Machine-learning estimates for possibly hypothetical materials

When LaHfZn<sub>17</sub> (R3m, #160) is calculated with ML-r2SCAN meta-GGA, the estimated band gap with spin-orbit coupling is 0.0 eV.